Ta2Se3(10-1) [P21/m] with a FeNi(100) [P4/mmm] overlayer by ML-r²SCAN+rVV10 (remark: this method failed a lab check) => work of separation 1.63 J/m²
Be2Si4GePd2 (R-3m, no. 166) by ML-r²SCAN => formation energy -0.10 eV/atom
Cu2InNbSe4 (I-4) by ML-r²SCAN => mean lattice thermal conductivity with one isotope of each element at 300 K by the Boltzmann equation in r2SCAN 1.32 W/(m K)
Zr4MgSr3N8 (P4/nmm, no. 129), interstitial N by ML-HSE (remark: further charges may be stable) => transition level above valence band (+1/0) 0.77 eV
Cs2CdI2Br2 (P-1) by ML-r²SCAN+rVV10 => hole mass 2.42 m_e
Ge(100) [Fd-3m] with a LaSb(100) [Fm-3m] overlayer, lattice match 2 by ML-r²SCAN+rVV10 (remark: this method failed a lab check) => work of separation 1.13 J/m²
WZnCa2O6 (P21/c, no. 14), Zn vacancy hopping, ion charge: 2, path: the easiest by ML-r²SCAN on a learned potential's paths => migration barrier 2.35 eV
PtScSb (F-43m, no. 216), Te substitutional on Sb by ML-r²SCAN with HSE06 band edges (remark: further charges may be stable) => transition level above valence band (+1/0) 0.89 eV